Estimated by a model fitted to DFT

K(110) on TeO2(101) (paratellurite structure) by ML-estimated r²SCAN+rVV10 (remark: this method failed a lab check: a work of adhesion's change between two substrates) → reversible work per unit area to separate the interface into two free surfaces 1.05 J/m^2
Ti (101̄0) (P6₃/mmc)/GeSe (100) (Pnma) by ML-estimated r²SCAN+rVV10 (remark: this method failed a lab check: work of separation) → work per unit area to separate the interface into two free surfaces 2.89 J/m^2
R-3m Ba3V2O8(01-12) on F-43m CdTe(110) by ML-estimated r²SCAN+rVV10 → work per unit area to separate the interface into two free surfaces 0.38 J/m^2
Ni₃Si (111) (Pm3̄m)/MoO₂ (101̄) (P2₁/c) by ML-estimated r²SCAN+rVV10 → work per unit area to separate the interface into two free surfaces 1.62 J/m^2